Machine-learning estimates, not calculations

## 4H-SiC (P63mc), extra, interstitial beryllium atom beside a ruthenium atom occupying a carbon site
ML-estimated HSE06 results
complex binding energy, Ru_C(+2) + Be_i(+2) → Ru_C–Be_i(+4): -1.06 eV

## polar orthorhombic HfO2, La on Hf's site next to Mo on Hf's site
surrogate HSE06 results
pair binding energy at total charge -1: 0.13 eV

## zinc-blende InP, nearest-neighbor pair of a missing phosphorus atom and oxygen at a phosphorus site
ML-estimated HSE06 results
binding energy (positive if they attract) (O_P(+1) + v_P(-1) → O_P–v_P(0)): 0.83 eV

## bulk 2H-WSe2, Ga occupying one Se site next to the Re-on-W substitution
ML-HSE06 results
remark: shallow levels aren't counted
CBM-referenced depth of ε(+1/0): 1.31 eV

## Si (Fd-3m), interstitial Mn atoms carrying total charge +2, diamond-cubic
estimated HSE06 results
long-range migration barrier: 0.84 eV

## LiTaO3 (R3c), In interstitial in the +1 charge state, rhombohedral
ML-predicted r2SCAN results
long-range migration barrier: 1.21 eV

## alpha-quartz SiO2, vacancy left by a missing O atom next to the Cu_i defect
ML-HSE06 results
energy gain upon v_O(+2) + Cu_i(+1) → v_O–Cu_i(+3): -1.45 eV

## Si3N4 (P63/m), Bi migration by the interstitial mechanism, β-phase, charge -1
surrogate HSE06 results
migration barrier: 0.29 eV

## θ-Al2O3, Re_Al-Sc_Al complex
ML-estimated HSE06 results
binding energy associated with Re_Al(+2) + Sc_Al(0) → Re_Al–Sc_Al(+2): 0.02 eV

## Hf0.5Zr0.5O2 in hafnia's polar orthorhombic form, with Hf and Zr in alternate (001) planes, Al substituting for Zr next to Ba at a site normally held by Zr
estimated HSE06 results
remark: shallow levels aren't counted
transition level above valence band (0/-1): 1.02 eV

## rutile SnO2, Be_Sn-Li_i pair
ML-predicted HSE06 results
remark: shallow levels aren't counted
+2/+1 charge-state transition energy above the VBM: 0.1 eV

## bulk 2H-MoS2, single Cl interstitial and a single Fe interstitial on neighbouring sites
surrogate HSE06 results
binding energy for Cl_i(+1) + Fe_i(+1) → Cl_i–Fe_i(+2): 0.05 eV